crystal  space group  functional  enthalpy of formation [eV per atom]
triclinic BaAc2ZnTe5  P-1  ML-r2SCAN meta-GGA  -1.66